Estimates for ideal, clean interfaces

formula	method	remark	result
Cmcm TlI(010) with a Pnma Sr3SiO(100) overlayer	ML-predicted r2SCAN+rVV10	-	separation work 0.67 J m-2
Cmce Ba5Sb4(100) with a P-62m TaN(11-20) overlayer	ML-predicted r2SCAN+rVV10	this method failed a lab check: work of separation	separation work 1.34 J m-2
P-31c Ti6O(10-10) with a Pm-3m LaZn(111) overlayer	ML-predicted r2SCAN+rVV10	-	separation work 3.1 J m-2
R-3 Mo3Te4(10-11) with a P-3m1 TiSe2(0001) overlayer	ML-predicted r2SCAN+rVV10	-	separation work 0.29 J m-2
Fm-3m SnF3(111) with a P6_3/mmc MoTe2(0001) overlayer	ML-predicted r2SCAN+rVV10	-	separation work 0.16 J m-2
I4/mcm Ba3SiO5(001) with a P-6m2 MoP(10-10) overlayer	ML-predicted r2SCAN+rVV10	this method failed a lab check: work of separation	separation work 1.46 J m-2
Fdd2 Ba3P4(010) with a P6_3/mcm Sc5Si3(10-10) overlayer	ML-predicted r2SCAN+rVV10	this method failed a lab check: work of separation	separation work 1.44 J m-2
Na2O(111) covered by CuAu(101)	ML-predicted r2SCAN+rVV10	this method failed a lab check: a work of adhesion's change between two substrates	ideal work of separation (W_sep) 0.64 J m-2